Approximate values from a learned model (not calculations):

Within ML-r2SCAN+rVV10 with HSE06 band edges, a copper dopant on a gallium site in Ga₂InAs₃ (space group Cc, no. 9) (Δμ at the growth limit of lowest defect ΔH_f) (remark: further charges may be stable) is found to have a midgap formation energy of 0.94 eV.
Within an ML model of the study of a defect (r2SCAN+rVV10, against HSE06's band edges), the hydrogen interstitial in Al₂Si₄O₁₁ (space group P1̄, no. 2) (remark: further charges may be stable) is found to have a formation energy of the defect with the Fermi level at mid-gap, under growth conditions that favour it of 1.23 eV.
Within ML-r2SCAN with HSE06 band edges, the hydrogen interstitial in Th₂Li₄Te₃S₃ (space group Fddd, no. 70) (Δμ at the growth limit of lowest defect ΔH_f) (remark: further charges may be stable) is found to have a midgap formation energy of 1.37 eV.
A chromium dopant on a germanium site in GeAs₂Se₄ (space group R3̄m, no. 166) was studied in an ML model of the study of a defect (r2SCAN+rVV10, against HSE06's band edges) (remark: further charges may be stable), where its formation energy of the defect with the Fermi level at mid-gap, under growth conditions that favour it equals -0.05 eV.
Within ML-r2SCAN+rVV10 with HSE06 band edges, a selenium antisite on the beryllium site in Mg₃BeSe₄ (space group Pmn2₁, no. 31) (Δμ at the growth limit of lowest defect ΔH_f) (remark: further charges may be stable) is found to have a midgap formation energy of 1.56 eV.
A lanthanum dopant on a mercury site in Cd₂HgS₃ (space group Cc, no. 9) (Δμ at the growth limit of lowest defect ΔH_f) was studied in ML-r2SCAN+rVV10 with HSE06 band edges (remark: further charges may be stable), where its midgap formation energy equals 0.98 eV.
Cl on O's site in Ca5ZnO6 (space group C2/m) (in the growth that favours it most) was studied in ML-r2SCAN with HSE06 band edges (remark: further charges may be stable), where its midgap formation energy equals 1.30 eV.
A rubidium antisite on the arsenic site in Cd₂Ti₂SrRb₂As₅ (space group P1̄, no. 2) (Δμ at the growth limit of lowest defect ΔH_f) was studied in ML-r2SCAN+rVV10 with HSE06 band edges (remark: further charges may be stable), where its midgap formation energy equals 2.68 eV.
A magnesium dopant on a copper site in TcCuO₄ (space group C2/m, no. 12) was studied in an ML model of the study of a defect (r2SCAN, against HSE06's band edges) (remark: further charges may be stable), where its formation energy of the defect with the Fermi level at mid-gap, under growth conditions that favour it equals 0.70 eV.
Within ML-r2SCAN with HSE06 band edges, the barium self-interstitial in Ba₂P₆O₁₇ (space group P2₁, no. 4) (Δμ at the growth limit of lowest defect ΔH_f) (remark: further charges may be stable) is found to have a midgap formation energy of 3.81 eV.
Within an ML model of the study of a defect (r2SCAN, against HSE06's band edges), the arsenic interstitial in Mg₁₁PbTe₁₂ (space group P3m1, no. 156) (remark: further charges may be stable) is found to have a formation energy of the defect with the Fermi level at mid-gap, under growth conditions that favour it of 2.12 eV.
The hydrogen interstitial in Al₃Be₂Hg₂Cu₃Te₁₀ (space group C2, no. 5) was studied in an ML model of the study of a defect (r2SCAN+rVV10, against HSE06's band edges) (remark: further charges may be stable), where its formation energy of the defect with the Fermi level at mid-gap, under growth conditions that favour it equals 1.45 eV.
Within ML-r2SCAN with HSE06 band edges, a phosphorus dopant on a silicon site in HfSiO₄ (space group I4₁/a, no. 88) (Δμ at the growth limit of lowest defect ΔH_f) (remark: further charges may be stable) is found to have a midgap formation energy of 0.01 eV.
Within ML-r2SCAN with HSE06 band edges, interstitial N in YAl7N8 (space group Cm) (in the growth that favours it most) (remark: further charges may be stable) is found to have a midgap formation energy of 3.77 eV.
A nitrogen dopant on a selenium site in Sr₆SeS₅ (space group C2/m, no. 12) (Δμ at the growth limit of lowest defect ΔH_f) was studied in ML-r2SCAN with HSE06 band edges (remark: further charges may be stable), where its midgap formation energy equals 1.38 eV.
A barium vacancy in BaKAs (space group P6̄m2, no. 187) (Δμ at the growth limit of lowest defect ΔH_f) was studied in ML-r2SCAN+rVV10 with HSE06 band edges (remark: further charges may be stable), where its midgap formation energy equals 1.72 eV.
A sulfur vacancy in Ga₂TeS₄ (space group I4/m, no. 87) (Δμ at the growth limit of lowest defect ΔH_f) was studied in ML-r2SCAN with HSE06 band edges (remark: further charges may be stable), where its midgap formation energy equals 1.81 eV.
An aluminum antisite on the yttrium site in Al₄Y₂Ca₆O₁₅ (space group C2, no. 5) (Δμ at the growth limit of lowest defect ΔH_f) was studied in ML-r2SCAN with HSE06 band edges (remark: further charges may be stable), where its midgap formation energy equals 1.14 eV.
Within ML-r2SCAN with HSE06 band edges, the hydrogen interstitial in MgKF₃ (space group Pm3̄m, no. 221) (Δμ at the growth limit of lowest defect ΔH_f) (remark: further charges may be stable) is found to have a midgap formation energy of 2.26 eV.
The silver interstitial in PdSr₃As₂ (space group Pnma, no. 62) was studied in an ML model of the study of a defect (r2SCAN+rVV10, against HSE06's band edges) (remark: further charges may be stable), where its formation energy of the defect with the Fermi level at mid-gap, under growth conditions that favour it equals 1.57 eV.
A nitrogen dopant on a tellurium site in InGeTe₃ (space group C2/m, no. 12) (Δμ at the growth limit of lowest defect ΔH_f) was studied in ML-r2SCAN+rVV10 with HSE06 band edges (remark: further charges may be stable), where its midgap formation energy equals 2.99 eV.
Nb on Ti's site in TiO2 (space group P42/mnm) (in the growth that favours it most) was studied in ML-r2SCAN with HSE06 band edges (remark: further charges may be stable), where its midgap formation energy equals -0.21 eV.
Within ML-r2SCAN with HSE06 band edges, the rubidium self-interstitial in RuRb₃O₃ (space group I4̄3m, no. 217) (Δμ at the growth limit of lowest defect ΔH_f) (remark: further charges may be stable) is found to have a midgap formation energy of 1.40 eV.
Within ML-r2SCAN with HSE06 band edges, a scandium dopant on a magnesium site in zinc-blende MgS (Δμ at the growth limit of lowest defect ΔH_f) (remark: further charges may be stable) is found to have a midgap formation energy of 0.01 eV.
Be on B's site in CdAlBS4 (space group I-4) was studied in an ML model of the study of a defect (r2SCAN+rVV10, against HSE06's band edges, with one trapped carrier's self-interaction removed) (remark: further charges may be stable), where its formation energy of the defect with the Fermi level at mid-gap, under growth conditions that favour it equals 0.11 eV.
Within ML-r2SCAN with HSE06 band edges, an arsenic antisite on the thallium site in Tl₅As₃S₃ (space group Pmm2, no. 25) (Δμ at the growth limit of lowest defect ΔH_f) (remark: further charges may be stable) is found to have a midgap formation energy of 0.64 eV.
A phosphorus dopant on a sulfur site in GaZn₃AgS₅ (space group P1, no. 1) was studied in an ML model of the study of a defect (r2SCAN, against HSE06's band edges, with one trapped carrier's self-interaction removed) (remark: further charges may be stable), where its formation energy of the defect with the Fermi level at mid-gap, under growth conditions that favour it equals 0.87 eV.
A tellurium antisite on the beryllium site in BeMgTe₂ (space group Cm, no. 8) (Δμ at the growth limit of lowest defect ΔH_f) was studied in ML-r2SCAN+rVV10 with HSE06 band edges (remark: further charges may be stable), where its midgap formation energy equals 1.70 eV.
Within ML-r2SCAN with HSE06 band edges, Se vacancy in SrZn15SeS15 (space group Pmn21) (in the growth that favours it most) (remark: further charges may be stable) is found to have a midgap formation energy of 1.75 eV.
A germanium dopant on a cadmium site in CdMgTe₂ (space group P4̄m2, no. 115) (Δμ at the growth limit of lowest defect ΔH_f) was studied in ML-r2SCAN+rVV10 with HSE06 band edges (remark: further charges may be stable), where its midgap formation energy equals 1.09 eV.
Within ML-r2SCAN with HSE06 band edges, the oxygen self-interstitial in TcBiO₅ (space group P1̄, no. 2) (Δμ at the growth limit of lowest defect ΔH_f) (remark: further charges may be stable) is found to have a midgap formation energy of 2.06 eV.
Cl on S's site in InS (space group Pnnm) was studied in an ML model of the study of a defect (r2SCAN, against HSE06's band edges) (remark: further charges may be stable), where its formation energy of the defect with the Fermi level at mid-gap, under growth conditions that favour it equals 0.11 eV.